All results below come from a machine-learned surrogate that estimates what the named method would give; none is a calculation or measurement. Some random noise has been added.

In ML-predicted r²SCAN, the interfacial segregation energy associated with Ga occupying one Ge site placed at the a-Al0.8Y0.2O1.5-on-Ge (001) interface (remark: an idealized interface; a learned potential made the glass) is about -0.50 eV.
For interstitial Na next to a Ta atom occupying a Ge lattice site in rutile GeO₂ (P4₂/mnm), the ML-predicted HSE06 binding energy (positive if they attract) (between neutral defects) is 0.7 eV.
The ML-predicted r²SCAN energy of segregation (dopant at the optimal interface site minus dopant in the semiconductor) for an interstitial S atom located at the Ge (001)/a-TiZrO4 boundary (remark: an idealized interface; a learned potential made the glass) is -1.7 eV.
With exchange and correlation described by ML-predicted HSE06, the interstitial detachment energy (cost of moving the added interstitial far from the cluster, all species neutral) for the vacancy-centred SeV cluster in diamond cubic Si (Fd-3m) with an extra Ti atom between lattice sites attached is about 2.9 eV.
For Rh (001) bonded to BaWO4 (001) (scheelite structure) with Mn at 6.3 atoms per nm² in between (remark: this method failed a lab check: a work of adhesion's change between two substrates), we find the ML-predicted r²SCAN+rVV10 impurity-modified work of separation to be 1.48 J m-2.
Applied to the W–Zr complex (W_i–Zr_i) in zircon-type hafnium silicate, ML-predicted HSE06 gives the binding energy (positive if they attract) (between neutral defects) as 1.2 eV.
In the ML-predicted HSE06 description of a defect pair in single-layer MoTe2 with a vacancy on the Mo sublattice next to Cr occupying one Te site, the neutral-pair binding energy is 2.90 eV.
Method: ML-predicted r²SCAN; property: dopant segregation energy (positive if the dopant prefers the semiconductor interior to every interface site); structure: a single In atom replacing Si at an interface site in the ScNiSi/Si (001) stack (remark: an idealized interface); value: -1.3 eV.
